Surrogate-model predictions

crystal & symmetry & case & method & remark & result \\
\hline
β-Ga2O3 & - & complex of an iodine atom occupying an oxygen site and a gallium interstitial & ML-estimated HSE06 & shallow levels aren't counted & +5/+4 thermodynamic level below the CBM 4.18 eV \\
Sc2O3 & Ia-3 & migration of interstitial Hf, bixbyite, charge +4 & surrogate r2SCAN & - & migration barrier 2.24 eV \\